Surrogate-model predictions

We ran ML-r2SCAN+rVV10 on C2/m NbSb2(10-1) on I41/amd Sn(101) and found that its separation work is 0.94 J m-2. When I4/mmm MoSi2(110) on I41/amd YSi2(001) is calculated with ML-r2SCAN+rVV10, the separation work is 2.53 J m-2.